These calculated values have been blurred a little, so none is exact

## monoclinic HfO2 (P21/c), C on O's site next to Zr on Hf's site
approximate HSE06 hybrid DFT results
transition level above valence band (+3/+1): 2.43 eV